Machine-learning estimates for known or invented materials (not calculations).

compound  symmetry  system  theory  result
NbAl$_{20}$Mo$_{3}$ intermetallic  P-3m1  -  ML-r2SCAN  interband ε2 (2 eV) 29.5
titanium molybdenum carbide Ti$_{5}$MoC$_{6}$  R3  -  ML-r2SCAN  permittivity at 633 nm (ε1) 10.3
silver thallium telluride Ag$_{2}$Tl$_{12}$Te$_{7}$  P-3  -  ML-r2SCAN  hole mass (in the ab plane) 0.52 m_e
lanthanum palladium cobalt phosphide La$_{2}$Pd$_{4}$CoP$_{3}$  P-4m2  -  ML-r2SCAN  resistivity times mean free path along worst axis 62 ×10⁻¹⁶ Ω m²
lanthanum bismuth oxide LaBi$_{3}$O$_{6}$  P-1  -  ML-r²SCAN+rVV10 shifted to the HSE06 gap  onset of direct absorption at 10 per μm 4.08 eV
PuZr$_{2}$Ir$_{3}$ intermetallic  Immm  -  ML-r2SCAN  states at the Fermi level 0.596 per eV per atom
NaSrTa$_{2}$O$_{6}$F  Imma  -  ML-r2SCAN  electron mass (along c) 1.68 m_e
rubidium sodium chromium oxide Rb$_{3}$NaCr$_{2}$O$_{8}$  C2/c  -  ML-r²SCAN with spin–orbit coupling  valence spin splitting 0.00 meV
O$_{2}$H$_{2}$Pt$_{3}$I$_{2}$N$_{3}$  P2/c  -  ML-r²SCAN+rVV10 shifted to the HSE06 gap  refractive index at long wavelengths 3.00
zirconium zinc germanide Zr$_{6}$ZnGe$_{2}$  P-62m  -  ML-r2SCAN  isochoric specific heat at 298 K 0.283 J/(g K)
Ba$_{7}$Cd(BS$_{3}$)$_{6}$  P2$_{1}$/c  -  ML-r2SCAN  mean sound speed 2.45 km/s
rubidium gold hydride Rb$_{2}$AuH$_{3}$  Cmc2$_{1}$  T = 300 K  ML-r2SCAN  tunnelling percent of conductivity 15.4